To the reader: each result here is what a machine-learned model estimates the named functional would give, not a calculation or measurement. Some random noise has been added.

When a defect pair of a ruthenium interstitial defect and nickel at a substitutional site (Ruᵢ–Ni_Si) in silicon-I is treated with ML-estimated HSE06, the complex binding energy (neutral defects, isolated defects minus complex) is about 1.8 eV.
With ML-estimated HSE06, the full dissociation energy (cost of separating the cluster into a vacancy and individual dopants, all neutral) for the Zn2PV cluster in Si-I is 5.2 eV.
The short answer is that the ML-estimated HSE06 incremental binding energy (separate cluster and interstitial minus the combined complex, all neutral) for Pt at an interstitial site added to the vacancy-centred Al3V cluster in diamond-cubic germanium (Fd-3m) is about 4.3 eV.
In ML-estimated r²SCAN, the solute segregation energy (energy with the dopant at its preferred interface site less that with it in the semiconductor) associated with Ni2Ga3 (relaxed from COD 7221118) on silicon(110) with the O interstitial at the interface (remark: an idealized interface) is -0.9 eV.
In this work, the interfacial dopant segregation energy for a single Te atom replacing Si where a-SiO1.22N0.52 meets SiGe(100) (remark: an idealized interface; a learned potential made the glass) at the ML-estimated r²SCAN level is about -1.76 eV.
The ML-estimated HSE06 prediction for the binding energy of the added interstitial of an extra H atom between lattice sites attached to a complex of one vacancy and four In on adjoining lattice sites in diamond-cubic Ge (Fd-3m, #227) (remark: all defects neutral) is about 1.1 eV.
The table lists the ML-estimated r²SCAN interface segregation energy (referenced to the dopant inside the semiconductor, negative if the best interface site attracts it) for an interface between ditantalum silicide (CuAl2 type) and silicon(100) containing H at an interstitial site (remark: an idealized interface) as about -1.4 eV.
For a pair made of a substitutional Br impurity at the O site and a substitutional Ta impurity at the Ti site in anatase titanium(IV) oxide, the ML-estimated HSE06 pairing energy for neutral defects (energy cost of separating the pair) is 0.3 eV.
